| crystal | functional | remark | formation energy per atom (E_form) [eV/atom] |
|---|---|---|---|
| non-crystalline (Nb2O5)0.274(TiO2)0.395(TeO2)0.268(SiO2)0.064 | ML-r2SCAN+rVV10 | a learned potential made the glass | -2.6 |